Formula; Method; Remark; Work of separation [J/m²]
monoclinic Ni3Sn4(100)/cubic GeTe(100); ML-r²SCAN+rVV10; this method failed a lab check; 1.81